SnGaBO3F2 (P6_3/m, hexagonal)
functional: ML-DFT (r2SCAN)
vibrational contribution to the free energy at 200 K: 67 meV atom⁻¹

AgRhSiS4 (Imma)
functional: ML-DFT (r2SCAN)
vibrational contribution to the free energy at 200 K: 33 meV atom⁻¹

C5H5ClAgP2O3 (C2/c, monoclinic)
functional: ML-r²SCAN+rVV10
vibrational contribution to the free energy at 200 K: 155 meV atom⁻¹

ScCu4Sn intermetallic (F-43m, cubic)
functional: ML-DFT (r2SCAN)
vibrational contribution to the free energy at 200 K: 1 meV atom⁻¹